Task: estimate the ML-r2SCAN meta-GGA result for a neutral Ge-site vacancy in Fe₁₃Ge₂ (No. 2) (Ge-rich).
Answer: E_form 2.0 eV

Q: What does ML-r2SCAN meta-GGA give for a (011)-oriented ScOBr surface (No. 59) (from the bulk band edges)?
A: The ionization potential (IP) is 7.6 eV.

Task: estimate the ML-r2SCAN+rVV10 result for a (111)-oriented NbNi₄Zn surface (No. 216).
Answer: electron work function 4.9 eV

Q: What does ML-r2SCAN+rVV10 give for KNaPH (No. 156)?
A: The effective mass of holes is 1.7 m_0.